Estimated by a model fitted to DFT

compound	space group	system	method	remark	result
monoclinic HfO2	P21/c	C on O's site next to P on Hf's site	surrogate HSE06	shallow levels aren't counted	charge-state transition level (7+/5+) referenced to the VBM 1.37 eV
4H-silicon carbide	P6₃mc	complex formed by a Si-on-C antisite and Lu incorporated on the Si sublattice (SiC–LuSi)	ML-predicted HSE06	-	binding energy Eb (energy released on pairing) for (Lu_Si–Si_C)⁻ formed from Lu_Si⁻ + Si_C⁰ -0.22 eV